Learned estimates of DFT results for known or invented materials

1. TiCu2Al on InAs(001): ML-r²SCAN with HSE06 band edges (remark: this method failed a lab check) ΦBn -0.52 eV
2. VCa₂SbO₆ [P2₁/c], neutral vanadium vacancy (Vac_V), vanadium chemical potential at its upper limit: ML-r²SCAN+U formation energy E_f 5.74 eV
3. Ru (0001) in contact with Ta₂O₅ (110) (B-type pentoxide structure): ML-r²SCAN+rVV10 with HSE06 band edges ΦBn 1.81 eV
4. Cr₂TaC₂ [R-3m], neutral carbon vacancy (VC), carbon chemical potential at its upper limit: ML-LDA formation energy E_f 1.18 eV
5. CrLa₂O₆ [C2/c], (001) slab, from the bulk band edges: ML-HSE06 ionization potential 6.38 eV
6. Mg2SiO4 [P-3m1], (0001) surface: ML-r2SCAN surface formation energy 1.59 J m-2
7. Al₃Pt₂MgCa₂ [Cm]: ML-r2SCAN incompressibility 65 GPa
8. Cd₃Zn₇Se₂S₈ [P3m1], (11-20) slab: ML-r2SCAN ionization potential 5.99 eV
9. Ta (110)–monolayer WSSe (S side down) interface: ML-r²SCAN+rVV10 with HSE06 band edges (remark: this method failed a lab check) ΦBn 0.69 eV
10. Mn₂CaP₂ [I4/mmm]: ML-r2SCAN (remark: without LO-TO splitting) highest phonon wavenumber at q = 0 (without LO–TO splitting) 325 cm-1
11. Mo₃Hg₃Ag₂Ti₁₀Ho₂ [I4/mmm]: ML-r2SCAN incompressibility 111 GPa
12. Ca4Sb2O [I4/mmm], Li on Ca's site: ML-r²SCAN+rVV10 with HSE06 band edges (remark: further charges may be stable) acceptor ionization energy (-/0) 0.00 eV
13. PdMnTeO₆ [P312]: ML-r²SCAN+U effective hole mass 4.6 m_0
14. Zn₅Ca₄Ge₃ [P-6m2], (0001) slab: ML-r2SCAN surface formation energy 0.96 J m-2
15. amorphous 55SiO₂–37ZrO₂–8CaO (mol%): ML-r²SCAN+rVV10 (remark: a learned potential made the glass) Young modulus 81 GPa
16. ScCs₃Sb₂ [Ibam]: ML-r2SCAN predicted VBM–CBM gap 1.09 eV